A fitted model's guesses for possibly hypothetical materials (not simulated directly):

an ML model of the study of adsorption in HSE06 (starting from r²SCAN's structures) predicts that the (100) surface of ZrV2O7 (Pa-3) has an adsorption energy E_ads of N at the HSE06 level of 2.7 eV.
ML-RPBE predicts that the (0 0 1) surface of Bi3Br2LiO4 (Amm2, No. 38) has an E_ads(H) from RPBE of 1.3 eV.